* P-doped hcp-Co at 600 K: ML-DFT (r2SCAN) grain-boundary segregation free energy ΔG<sub>seg</sub> -0.8 eV